a triclinic ZnSi2O5(211) slab in P-1 was studied in ML-r²SCAN, where its ionization energy equals 7.4 eV.
Within ML-r²SCAN, the (10-14) surface of InNpF6 in R-3 is found to have an ionization energy of 6.6 eV.
Y12Ga4Fe6CoNi9 in Pmm2 was studied in ML-r²SCAN, where its formation energy equals -0.3 eV/atom.
tetragonal Sr2Y5P2 in P4/mmm was studied in ML-r²SCAN, where its plasma frequency equals 1.9 eV.
Within ML-r2SCAN+rVV10, a-Nb25.8Ba4.9O69.3 (remark: a learned potential made the glass) is found to have a formation energy of -3.0 eV/atom.
BaCrO3 in P4/mbm was studied in ML-r²SCAN, where its mean lattice thermal conductivity with one isotope of each element at 300 K by the Boltzmann equation in r2SCAN equals 7 W/(m K).
Within ML-r²SCAN, rhombohedral La2ZnSnO6 in R-3 is found to have a mean electron effective mass of 0.5 m_e.
Within ML-r²SCAN, the TaPd2/InAlAs2(001) contact is found to have an interface energy of 0.7 J/m².
CdIr on amorphous Al2O3 was studied in ML-r²SCAN (remark: a learned potential made the glass; this method failed a lab check), where its effective work function equals 4.0 eV.
Within ML-r²SCAN, Nd2MgPt2 in P4/mbm is found to have a phonon-limited resistivity at 300 K of 46 μΩ cm.
Within an ML model of the study of adsorption in HSE06+D4 (starting from r2SCAN's structures), an orthorhombic TiSnBi(111) slab in Fmmm is found to have an adsorption energy of H2O by HSE06+D4 of -0.8 eV.
amorphous Ti81Ta11Si8 was studied in ML-r²SCAN (remark: a learned potential made the glass), where its formation energy equals 0.0 eV/atom.
Within ML-r2SCAN+rVV10 with HSE06 band edges, CoAl(110) on ZrO2(210) (polar orthorhombic hafnia structure) is found to have an electron barrier of 1.9 eV.
triclinic Al(O2)F2 in P-1 was studied in ML-r2SCAN+rVV10 (remark: without LO-TO splitting), where its highest zone-center phonon frequency equals 1681 cm-1.
Within ML-r²SCAN, a cubic NiMn(100) slab in P2_13 is found to have an adsorption energy of S by r2SCAN of -2.4 eV.
a-SiO2/a-HfO2 (oxide layer: 75% Ba + 25% B) was studied in ML-r²SCAN (remark: a learned potential made the glass; this method failed a lab check; the HfO2 is largely crystalline), where its threshold shift equals -1.22 V.
Within ML-r²SCAN, the VCoSi/6H-SiC(0001) contact is found to have an interface energy of 2.7 J/m².
SrY2PdS2O12 in I-4 was studied in ML-r²SCAN (remark: without LO-TO splitting), where its highest zone-center phonon frequency equals 1081 cm-1.
Within an ML model of a learned potential, a-Al16.7Si12.3Sr10.7O60.3 is found to have a density of 3.2 g/cm³.
PtBi2 on AlGaN2(0001) was studied in ML-r²SCAN, where its interface energy equals 1.7 J/m².
the lanthanum indate–lead titanate heterointerface, coherently strained to (001)-oriented PrScO3 was studied in an ML model of a dielectric-dependent hybrid+SOC (remark: this method failed a lab check), where its hole barrier from the first layer into the second equals -0.9 eV.
Within ML-r2SCAN+rVV10, triclinic C18H16N2O4 in P-1 is found to have a formation energy of -0.2 eV/atom.
Within ML-r²SCAN, amorphous Co39B54Ba7 (remark: a learned potential made the glass) is found to have a density of 6.3 g/cm³.
Within ML-r2SCAN+rVV10, a tetragonal La5PTe4(101) slab in I4/mmm is found to have a surface energy of 0.8 J/m2.
Within ML-r2SCAN+rVV10, monoclinic C9H15N5O3 in C2/m is found to have a mean electron effective mass of 5 m_e.
Within ML-HSE, orthorhombic LiLa4AgO8 in Cmmm is found to have a predicted band gap of 2.2 eV.
Within ML-r²SCAN, tetragonal Ti4BIr in P4/mmm is found to have a formation energy of -0.6 eV/atom.
Within ML-r2SCAN+rVV10, amorphous Sn38W22Al21Ti19 oxide (remark: a learned potential made the glass) is found to have a density of 5.6 g/cm³.
Within ML-r2SCAN+rVV10, BL PbF4 (remark: this method failed a lab check) is found to have a work of separation of 0.44 J/m².
Within ML-r²SCAN, monoclinic Ba3Si2O7 in P2_1/c is found to have a bulk modulus of 69 GPa.
Within ML-HSE06+SOC, the GaAs0.25Sb0.75–In0.5Al0.5As0.375P0.625 heterointerface, coherently strained to (001)-oriented InP (remark: this method failed a lab check) is found to have a hole barrier from the first layer into the second of 1.1 eV.
Within ML-r2SCAN+D3, amorphous Ge11Ga11Se51S27 (remark: a learned potential made the glass) is found to have a predicted gap without tail states of 1.6 eV.